Ba6RhAg2 [P63/mmc] by ML-r²SCAN => bulk modulus 13 GPa